Estimates, from a fitted model

For each compound: ML-estimated smallest direct gap [electron-volts]; ML-estimated Debye temperature [K]
Cs2BiAgBr4F2, 3.06 150
Cs3Er2H9, 3.97 200
RbInTe2, 1.94 140
RbSnBr3 (rubidium tin bromide), 2.44 130
Cd2Si0.49Sn0.51, 0.59 210
Ga6PbS10, 3.36 270
Ca2SmNbO6, 4.96 480
Ge2TeS, 1.04 200
Ba2PrBr7, 5.35 160
Ga1.75Fe0.25O3, 3.97 560
Ge0.09Sn0.91S, 1.30 220
YbO12 (Fm-3m, No. 225), 2.04 240
Sc0.8La0.2N, 1.46 660
Rb4ZnSb2Br12, 2.64 130
AgSn0.58Bi0.42Se2, 0.82 170
RbYCuW2O9, 2.42 330
N2Sr3, 1.47 290
TbCuBiSe3, 1.29 190
Ta2Cd3O8, 4.42 320
Cs2AgBi(ClBr2)2, 2.84 140
NaMnC12H16O15I3, 3.16 250
Ca3Ga2Te6, 1.06 170
SnAl6Te10, 1.86 190
Cu1.692Ag0.108Se, 0.93 210
Sr2RuIrO6, 0.43 350
Si4P4Mo, 1.45 630
Ge6P7Ir2Ru, 1.45 450